Hf2V3C4 (130) surface (I4/m, No. 87)
functional: ML-DFT-r2SCAN
surface energy: 2.0 J/m²

AlP1−xSbx (x = 0.25)/Si1−xSnx (x = 0.03125) on Si0.25Ge0.75(001)
functional: ML-HSE06 + SOC
remark: this method failed a lab check
electron barrier from the first layer into the second: -0.4 eV

MoInZr2As2 (P63/mmc, No. 194), neutral point defect V_As, As-rich growth conditions
functional: ML-DFT-r2SCAN
formation energy: 3.5 eV

Mn3Sn (I4/mmm, No. 139)
functional: ML-DFT-r2SCAN
shear modulus: 55 GPa